Estimates, from a fitted model

For each compound: ML-estimated thermal conductivity [W/m·K]; ML-estimated bulk modulus [GPa]; ML-estimated volume per atom V₀ [Å³]; ML-estimated nanoindentation hardness [GPa]; ML-estimated heat of formation [eV/atom]
bismuth monosulfide (BiS): 0.94, 40, 26.7, 1.02, -0.30
Al4Sb3As: 17.8, 61, 27.2, 4.33, -0.33
Rb2PdF4: 1.44, 27, 20.0, 1.35, -2.42
CaCl3Na: 1.57, 25, 25.5, 0.55, -2.49
Cs2.88Rb0.12Bi2Br9: 0.227, 12, 38.7, 0.52, -1.37
NI3: 1.11, 8, 36.8, 0.69, 0.35
NaEuAs: 1.99, 37, 27.1, 2.35, -1.07
Fe2Mo2H16O17: 1.82, 38, 9.77, 1.69, -1.29
MgP2N4: 14.5, 160, 10.48, 15.3, -0.88
hexagonal BaO0.956S0.044 (P63mc): 1.54, 69, 21.6, 3.15, -2.85
CeCuSeO: 2.17, 80, 17.61, 4.22, -2.21
Dy2NiGe2: 10.5, 100, 19.56, 5.5, -0.87
ZnHgTeCl: 0.75, 30, 27.0, 0.78, -0.64
ZrGaIr: 8.6, 170, 16.99, 7.9, -0.86
rhombohedral NaYGe2O6 (R-3c): 3.36, 90, 13.30, 7.1, -2.55
RbPb2Cl5: 0.472, 19, 28.5, 0.341, -1.50
TaNF8: 1.05, 11, 14.62, 1.15, -2.29
Ni0.02Fe0.98AgS: 1.54, 74, 17.16, 1.39, -0.28
Fe6C5 (P3112): 11.5, 210, 8.74, 13.3, 0.07
orthorhombic Sm3BiO6 (Cmc21): 1.35, 110, 15.74, 6.4, -3.10
CdFe3PbN5: 9.8, 130, 13.09, 5.7, 0.03
AgGa0.8Cr0.2Te2: 0.86, 41, 29.1, 1.72, -0.30
Cs3Eu9AsBr3O15: 2.20, 67, 19.08, 4.44, -2.92
Cd3Hg9MgTe13: 0.73, 41, 33.5, 0.59, -0.29